Machine-learning estimates, not calculations

With estimated r2SCAN, we obtain for Se_O + V_O complex with charge 0 in HfSiO4 (zircon-type) a migration barrier of 4.26 eV.
Calculations on Sr(Al) diffusing via V(Al) carrying total charge -4 in Al2O3 [C2/m] (θ-phase) with estimated HSE06 yield a rate-limiting migration barrier of 3.07 eV.
With ML-estimated r2SCAN, we obtain for the +5 state of diffusing Ta interstitials in CdTe [F-43m] (zinc-blende) a rate-limiting migration barrier of 1.6 eV.
Calculations on the Li_Ga–V_Ga complex, q = -5 in GaN [P63mc] (wurtzite) with surrogate r2SCAN yield a migration barrier of 1.92 eV.